| Compound | Symmetry | System | Theory | Result |
|---|---|---|---|---|
| La2SrO4 | P4/ncc | La and Sr on each other's sites, charge: 0 | ML-r2SCAN | total energy change on exchanging the positions of two nearby atoms 0.15 eV |
| trigonal Cd3Zn7Lu3SiAs11 | P-3m1 | - | ML-r2SCAN | enthalpy of formation -0.52 eV per atom |
| triclinic Pd4NbMg13Hf | P1 | - | ML-r2SCAN, quasi-harmonic to first order | r²SCAN orientation-averaged coefficient of linear thermal expansion at 300 K 14.6 ×10⁻⁶ K⁻¹ |
| orthorhombic In4Ni | Pmna | (010)-oriented surface | ML-RPBE | RPBE adsorption energy of H 0.19 eV |
| monoclinic Al2Cd2SiSnAs6 | C2/m | - | ML-r2SCAN+rVV10 | isotropic average of the lattice thermal conductivity tensor at 300 K without isotopic disorder (phonon Boltzmann equation, r2SCAN meta-GGA) 7.0 W/mK |
| monoclinic CoSrSi2O6 | C2/c | neutral missing oxygen atom (VO), O-rich | ML-r2SCAN+U | formation enthalpy 5.96 eV |
| tetragonal FeCuScBaO5 | P4mm | - | ML-r2SCAN+U and HSE06 | high-frequency relative permittivity 4.72 |
| Y2AgPO2 | P63/mmc | - | ML-r2SCAN | estimated energy band gap 0.35 eV |